formula; symmetry; system; theory; remark; result
KCuHgF6; P312; -; ML-r²SCAN; -; mh* 25.6 m0
ScSn12Si16P3; P1; -; ML-r²SCAN; -; estimated energy gap 0.28 eV
SeO3; Pna21; -; ML-r²SCAN; -; mh* 7.3 m0
amorphous Ge62Sb13Te16Se9; -; -; ML-r²SCAN; a learned potential made the glass; total dielectric constant (electronic + ionic) 27.7
sinoite (Si2N2O); -; Cr atom occupying a Si lattice site; ML-HSE06; further charges may be stable; acceptor ionization energy (1-/0) 3.16 eV
AgSbSe2; R-3m; neutral Ag vacancy, under silver-rich conditions; ML-r2SCAN+rVV10; -; E_f -0.13 eV
Ni alloyed with Mn (T = 400 K); -; -; ML-r²SCAN; -; intergranular segregation free energy -0.23 eV
amorphous 61.1SrO–33.7CaO–5.3La2O3 (mol%); -; -; ML-r2SCAN+rVV10; a learned potential made the glass; mass density (ρ) 4.15 g cm⁻³
intermetallic Al25Ga17Rh18; Pmm2; -; ML-r²SCAN; -; plasma energy 3.14 eV
Mn8SP7; F-43m; neutral P vacancy, under phosphorus-rich conditions; ML-r²SCAN; -; E_f 2.04 eV
NH4Sr2F5; Pmmn; -; ML-r2SCAN+rVV10; -; shear modulus G 24.0 GPa
LaYRh4; F-43m; -; ML-r²SCAN; -; plasma energy 3.59 eV